ML estimates for known or invented materials.

We ran ML-HSE06 + spin-orbit coupling on the interface of In0.125Ga0.875As with In0.25Ga0.75As0.625Sb0.375 grown on GaSb(001) (remark: this method failed a lab check) and found that its ΔEc (In0.25Ga0.75As0.625Sb0.375 relative to In0.125Ga0.875As) is 0.2 eV.
When the interface of AlP with In0.125Al0.875As grown on InSb(001) is calculated with ML-HSE06 + spin-orbit coupling (remark: this method failed a lab check), the ΔEc (In0.125Al0.875As relative to AlP) is 0.3 eV.
When the interface of Si0.6875Ge0.28125Sn0.03125 with Si0.625Ge0.375 grown on Si0.75Ge0.25(001) is calculated with ML-HSE06 + spin-orbit coupling (remark: this method failed a lab check), the ΔEc (Si0.625Ge0.375 relative to Si0.6875Ge0.28125Sn0.03125) is 0.0 eV.
When In0.4375Ga0.5625As0.375Sb0.625/AlAs0.1875Sb0.8125 on In0.625Ga0.375As0.375P0.625(001) is calculated with ML-HSE06 + spin-orbit coupling (remark: this method failed a lab check), the ΔEc (AlAs0.1875Sb0.8125 relative to In0.4375Ga0.5625As0.375Sb0.625) is 0.3 eV.
When GaAs0.4375Sb0.5625/Zn0.4375Mg0.5625S0.4375Se0.5625 on InP(001) is calculated with ML-HSE06 + spin-orbit coupling (remark: this method failed a lab check), the ΔEc (Zn0.4375Mg0.5625S0.4375Se0.5625 relative to GaAs0.4375Sb0.5625) is 0.3 eV.
We ran ML-HSE06 + spin-orbit coupling on the interface of Ge0.9375Sn0.0625 with Ge0.96875Sn0.03125 grown on Si0.5Ge0.5(001) (remark: this method failed a lab check) and found that its ΔEc (Ge0.96875Sn0.03125 relative to Ge0.9375Sn0.0625) is 0.0 eV.
We ran ML-HSE06 + spin-orbit coupling on the interface of Si0.96875Sn0.03125 with Si0.09375Ge0.90625 grown on Si(110) (remark: this method failed a lab check) and found that its ΔEc (Si0.09375Ge0.90625 relative to Si0.96875Sn0.03125) is 0.2 eV.
We ran ML-HSE06 + spin-orbit coupling on the interface of In0.3125Ga0.6875As0.375P0.625 with In0.25Al0.125Ga0.625As grown on In0.1875Ga0.8125Sb(110) (remark: this method failed a lab check) and found that its ΔEc (In0.25Al0.125Ga0.625As relative to In0.3125Ga0.6875As0.375P0.625) is 0.0 eV.
When the interface of In0.5Ga0.5As with Zn0.125Mg0.875Se grown on GaAs0.3125Sb0.6875(001) is calculated with ML-HSE06 + spin-orbit coupling (remark: this method failed a lab check), the ΔEc (Zn0.125Mg0.875Se relative to In0.5Ga0.5As) is 1.0 eV.
When the interface of Al0.875Ga0.125As0.0625P0.9375 with AlAs0.8125P0.1875 grown on GaAs(001) is calculated with ML-HSE06 + spin-orbit coupling (remark: this method failed a lab check), the ΔEc (AlAs0.8125P0.1875 relative to Al0.875Ga0.125As0.0625P0.9375) is 0.3 eV.
When the interface of Al0.4375Ga0.5625As0.25P0.75 with Hg0.1875Zn0.8125S grown on ZnSe0.9375Te0.0625(110) is calculated with ML-HSE06 + spin-orbit coupling (remark: this method failed a lab check), the ΔEc (Hg0.1875Zn0.8125S relative to Al0.4375Ga0.5625As0.25P0.75) is -0.6 eV.
We ran ML-HSE06 + spin-orbit coupling on the interface of In0.5Ga0.5Sb with Al0.125Ga0.875Sb grown on GaSb(110) (remark: this method failed a lab check) and found that its ΔEc (Al0.125Ga0.875Sb relative to In0.5Ga0.5Sb) is 0.1 eV.
When CdS0.125Te0.875/MgTe on CdTe(001) is calculated with ML-HSE06 + spin-orbit coupling (remark: this method failed a lab check), the ΔEc (MgTe relative to CdS0.125Te0.875) is 1.2 eV.
We ran ML-HSE06 + spin-orbit coupling on Hg0.1875Cd0.8125S/In0.5Al0.4375Ga0.0625As0.875Sb0.125 on InAs(001) (remark: this method failed a lab check) and found that its ΔEc (In0.5Al0.4375Ga0.0625As0.875Sb0.125 relative to Hg0.1875Cd0.8125S) is 0.4 eV.
When the interface of In0.5Al0.3125Ga0.1875As with AlAs0.3125Sb0.6875 grown on In0.625Al0.375As(001) is calculated with ML-HSE06 + spin-orbit coupling (remark: this method failed a lab check), the ΔEc (AlAs0.3125Sb0.6875 relative to In0.5Al0.3125Ga0.1875As) is 0.7 eV.
We ran ML-HSE06 + spin-orbit coupling on In0.8125Ga0.1875As/Al0.5Ga0.5Sb on GaP0.3125Sb0.6875(001) (remark: this method failed a lab check) and found that its ΔEc (Al0.5Ga0.5Sb relative to In0.8125Ga0.1875As) is 1.1 eV.
We ran ML-HSE06 + spin-orbit coupling on the interface of In0.125Al0.875Sb with Al0.9375Ga0.0625Sb grown on InP(001) (remark: this method failed a lab check) and found that its ΔEc (Al0.9375Ga0.0625Sb relative to In0.125Al0.875Sb) is 0.0 eV.
When the interface of In0.875Al0.125As with Hg0.625Zn0.375Se grown on GaAs(001) is calculated with ML-HSE06 + spin-orbit coupling (remark: this method failed a lab check), the ΔEc (Hg0.625Zn0.375Se relative to In0.875Al0.125As) is -0.6 eV.
When the interface of AlAs with AlAs0.875P0.125 grown on In0.5Al0.5P(001) is calculated with ML-HSE06 + spin-orbit coupling (remark: this method failed a lab check), the ΔEc (AlAs0.875P0.125 relative to AlAs) is -0.1 eV.
We ran ML-HSE06 + spin-orbit coupling on the interface of Al0.9375Ga0.0625P with GaP grown on In0.1875Al0.6875Ga0.125P(110) (remark: this method failed a lab check) and found that its ΔEc (GaP relative to Al0.9375Ga0.0625P) is 0.5 eV.
When Hg0.0625Zn0.0625Mg0.875Te/Hg0.625Zn0.375Te on GaAs(001) is calculated with ML-HSE06 + spin-orbit coupling (remark: this method failed a lab check), the ΔEc (Hg0.625Zn0.375Te relative to Hg0.0625Zn0.0625Mg0.875Te) is -0.7 eV.
We ran ML-HSE06 + spin-orbit coupling on In0.125Ga0.875As0.125Sb0.875/In0.375Al0.625As0.875Sb0.125 on InAs(110) (remark: this method failed a lab check) and found that its ΔEc (In0.375Al0.625As0.875Sb0.125 relative to In0.125Ga0.875As0.125Sb0.875) is -0.2 eV.
When the interface of As with Si0.75Ge0.25 grown on Si0.75Ge0.25(110) is calculated with ML-HSE06 + spin-orbit coupling (remark: this method failed a lab check), the ΔEc (Si0.75Ge0.25 relative to As) is -0.2 eV.
We ran ML-HSE06 + spin-orbit coupling on the interface of Ge0.9375Sn0.0625 with In0.5Ga0.5P grown on GaAs(001) (remark: this method failed a lab check) and found that its ΔEc (In0.5Ga0.5P relative to Ge0.9375Sn0.0625) is 0.3 eV.
We ran ML-HSE06 + spin-orbit coupling on the interface of In0.0625Al0.6875Ga0.25N with GaN grown on ZnO(0001) (remark: this method failed a lab check) and found that its ΔEc (GaN relative to In0.0625Al0.6875Ga0.25N) is -0.6 eV.
We ran ML-HSE06 + spin-orbit coupling on the interface of In0.1875Al0.8125As with AlAs grown on GaAs(110) (remark: this method failed a lab check) and found that its ΔEc (AlAs relative to In0.1875Al0.8125As) is 0.0 eV.
We ran ML-HSE06 + spin-orbit coupling on the interface of AlAs0.5Sb0.5 with In0.1875Al0.75Ga0.0625As grown on InP(001) (remark: this method failed a lab check) and found that its ΔEc (In0.1875Al0.75Ga0.0625As relative to AlAs0.5Sb0.5) is -0.1 eV.
When the interface of In0.9375Ga0.0625As0.9375Sb0.0625 with In0.625Al0.1875Ga0.1875As0.1875P0.8125 grown on InP(001) is calculated with ML-HSE06 + spin-orbit coupling (remark: this method failed a lab check), the ΔEc (In0.625Al0.1875Ga0.1875As0.1875P0.8125 relative to In0.9375Ga0.0625As0.9375Sb0.0625) is 0.7 eV.
We ran ML-HSE06 + spin-orbit coupling on the interface of Hg0.5Mg0.5S with Cd0.9375Mg0.0625S0.875Se0.125 grown on InP(001) (remark: this method failed a lab check) and found that its ΔEc (Cd0.9375Mg0.0625S0.875Se0.125 relative to Hg0.5Mg0.5S) is 0.1 eV.
When the interface of In0.75Ga0.25As with In0.3125Al0.6875As0.375Sb0.625 grown on InAs(001) is calculated with ML-HSE06 + spin-orbit coupling (remark: this method failed a lab check), the ΔEc (In0.3125Al0.6875As0.375Sb0.625 relative to In0.75Ga0.25As) is 1.2 eV.
We ran ML-HSE06 + spin-orbit coupling on the interface of AlAs0.4375Sb0.5625 with GaP0.1875Sb0.8125 grown on GaSb(001) (remark: this method failed a lab check) and found that its ΔEc (GaP0.1875Sb0.8125 relative to AlAs0.4375Sb0.5625) is -0.3 eV.
We ran ML-HSE06 + spin-orbit coupling on the interface of Zn0.5625Cd0.4375S with In0.0625Al0.375Ga0.5625As grown on GaP0.4375Sb0.5625(110) (remark: this method failed a lab check) and found that its ΔEc (In0.0625Al0.375Ga0.5625As relative to Zn0.5625Cd0.4375S) is 0.3 eV.